Machine-learning estimates, not calculations

monoclinic ZrO₂ in No. 14, Al–P defect pair (Al_{Zr}–P_{Zr}) by ML-predicted HSE06 => association energy (positive = bound) for (Al_{Zr}–P_{Zr})[+] from Al_{Zr}[0] + P_{Zr}[+] 0.7 eV
monoclinic HfO₂ in No. 14, Be–Be defect pair (Beᵢ–Beᵢ) by ML-estimated HSE06 => association energy (positive = bound) for (Beᵢ–Beᵢ)[4+] from Beᵢ[2+] + Beᵢ[2+] -0.75 eV
θ-Al₂O₃, As–La defect pair (As_{Al}–La_{Al}) by ML-HSE06 => association energy (positive = bound) for (As_{Al}–La_{Al})[2+] from As_{Al}[2+] + La_{Al}[0] 0.35 eV
Si, In–N defect pair (In_{Si}–Nᵢ) by ML-estimated HSE06 (remark: shallow levels aren't counted) => transition level ε(0/-) measured from the VBM 1.12 eV